Output of a DFT surrogate (not simulated directly):

Task: estimate the ML-DFT-r2SCAN result for B3Co7Ge9Ni9 (-113) in P-1.
Answer: workfunction 4.8 eV

Task: estimate the ML-DFT (LDA) result for Cu3SrZn (112) in Imma.
Answer: workfunction 3.6 eV

Q: What does ML-DFT-r2SCAN give for Ca2Cu2Ge (101) in I4/mmm?
A: The workfunction is 2.6 eV.

Task: estimate the ML-DFT-r2SCAN result for Al3Ir (0001) in P63/mcm.
Answer: workfunction 3.7 eV

Q: What does ML-DFT-r2SCAN give for InMgMnRh (100) in P4mm?
A: The workfunction is 3.8 eV.

Q: What does ML-DFT-r2SCAN give for the (10-1) surface of Y6C3S2 in C2/m?
A: The workfunction is 2.8 eV.

Task: estimate the ML-r²SCAN+rVV10 result for AgHfPZr (100) in I-42d.
Answer: workfunction 4.0 eV

Task: estimate the ML-DFT-r2SCAN result for Co2Pt (101) in C2/m.
Answer: workfunction 5.0 eV

Task: estimate the ML-r²SCAN+rVV10 result for SbTe3W2 (010) in Pmn21.
Answer: workfunction 4.7 eV

Task: estimate the ML-DFT-r2SCAN result for Au2In2Mg2Zn (100) in I4/mmm.
Answer: workfunction 4.1 eV

Task: estimate the ML-DFT-r2SCAN result for PRhTa4 (001) in P4/mcc.
Answer: workfunction 4.4 eV

Q: What does ML-DFT-r2SCAN give for Re3Sr2V (10-17) in R-3m?
A: The workfunction is 2.5 eV.

Q: What does ML-DFT-r2SCAN give for Al4Si2Th (131) in Cmmm?
A: The workfunction is 4.0 eV.

Task: estimate the ML-DFT-r2SCAN result for CoIr2La6Pt (2-1-13) in R3.
Answer: workfunction 2.7 eV

Task: estimate the ML-DFT-r2SCAN result for P2Pd7Sn (116) in I4/mmm.
Answer: workfunction 4.8 eV

Q: What does ML-DFT-r2SCAN give for Mg2Pd8Sc3Zr3 (001) in Amm2?
A: The workfunction is 3.6 eV.